## amorphous Sb54La41Ta5 oxynitride with 23% N
ML-DFT-HSE06 results
remark: a learned potential made the glass
estimated band gap including tail states: 3.27 eV

## glassy Ga$_{0.13}$As$_{0.06}$S$_{0.81}$
ML-r²SCAN+D3 results
remark: a learned potential made the glass
estimated band gap excluding tail states: 1.74 eV

## glassy SiScO$_{x}$N$_{y}$ (Si:Sc = 83:17, O:N = 78:22)
ML-DFT-r2SCAN results
remark: a learned potential made the glass
estimated band gap including tail states: 3.38 eV

## glassy SiAlTiO$_{x}$N$_{y}$ (Si:Al:Ti = 49:47:4, O:N = 88:12)
ML-DFT-HSE06 results
remark: a learned potential made the glass
estimated band gap including tail states: 3.95 eV

## glassy Si$_{0.37}$As$_{0.38}$S$_{0.25}$
ML-r²SCAN+D3 results
remark: a learned potential made the glass
estimated band gap excluding tail states: 1.77 eV

## glassy As$_{0.46}$Te$_{0.1}$Se$_{0.44}$
ML-DFT-HSE06 results
remark: a learned potential made the glass
estimated band gap excluding tail states: 1.94 eV

## amorphous La72Se28 oxide
ML-DFT-r2SCAN results
remark: a learned potential made the glass
estimated band gap including tail states: 3.49 eV

## amorphous Si39Mg37Sr24 oxynitride with 37% N
ML-DFT-HSE06 results
remark: a learned potential made the glass
estimated band gap including tail states: 3.56 eV

## glassy Ti$_{0.55}$Al$_{0.29}$Sr$_{0.16}$O$_{1.695}$
ML-DFT-HSE06 results
remark: a learned potential made the glass
estimated band gap including tail states: 4.36 eV

## glassy AlSiSrO$_{x}$N$_{y}$ (Al:Si:Sr = 61:26:13, O:N = 94:6)
ML-DFT-r2SCAN results
remark: a learned potential made the glass
estimated band gap including tail states: 3.75 eV

## amorphous Si44Ti39Mg17 oxynitride with 37% N
ML-DFT-HSE06 results
remark: a learned potential made the glass
estimated band gap including tail states: 3.03 eV

## glassy Ti$_{0.43}$Si$_{0.29}$Y$_{0.28}$O$_{1.86}$
ML-DFT-r2SCAN results
remark: a learned potential made the glass
estimated band gap including tail states: 3.22 eV

## glassy Ge$_{0.12}$Si$_{0.04}$Sb$_{0.28}$Se$_{0.56}$
ML-r²SCAN+D3 results
remark: a learned potential made the glass
estimated band gap excluding tail states: 1.53 eV

## glassy Ga$_{0.1}$Ge$_{0.39}$Te$_{0.28}$Se$_{0.23}$
ML-DFT-HSE06 results
remark: a learned potential made the glass
estimated band gap excluding tail states: 1.54 eV

## glassy Ge$_{0.13}$Si$_{0.55}$Se$_{0.32}$
ML-r²SCAN+D3 results
remark: a learned potential made the glass
estimated band gap excluding tail states: 1.61 eV

## glassy SiMgYO$_{x}$N$_{y}$ (Si:Mg:Y = 61:34:5, O:N = 73:27)
ML-DFT-r2SCAN results
remark: a learned potential made the glass
estimated band gap including tail states: 3.50 eV

## glassy Ga$_{0.12}$Si$_{0.13}$Se$_{0.75}$
ML-DFT-HSE06 results
remark: a learned potential made the glass
estimated band gap excluding tail states: 2.17 eV

## amorphous Al82Mg18 oxide
ML-DFT-r2SCAN results
remark: a learned potential made the glass
estimated band gap including tail states: 3.93 eV

## glassy Ga$_{0.45}$Mg$_{0.3}$Y$_{0.25}$O$_{1.35}$
ML-DFT-r2SCAN results
remark: a learned potential made the glass
estimated band gap including tail states: 3.55 eV

## glassy Si$_{0.72}$Sr$_{0.23}$Ta$_{0.03}$Ti$_{0.02}$O$_{1.785}$
ML-DFT-HSE06 results
remark: a learned potential made the glass
estimated band gap including tail states: 5.00 eV

## glassy Ga$_{0.07}$Ge$_{0.36}$Te$_{0.57}$
ML-r²SCAN+D3 results
remark: a learned potential made the glass
estimated band gap excluding tail states: 0.96 eV

## glassy Ge$_{0.33}$Sb$_{0.34}$Se$_{0.33}$
ML-r²SCAN+D3 results
remark: a learned potential made the glass
estimated band gap excluding tail states: 1.12 eV

## glassy SiScO$_{x}$N$_{y}$ (Si:Sc = 63:37, O:N = 73:27)
ML-DFT-r2SCAN results
remark: a learned potential made the glass
estimated band gap including tail states: 3.25 eV

## glassy SiAlTaO$_{x}$N$_{y}$ (Si:Al:Ta = 54:29:17, O:N = 88:12)
ML-DFT-r2SCAN results
remark: a learned potential made the glass
estimated band gap including tail states: 3.09 eV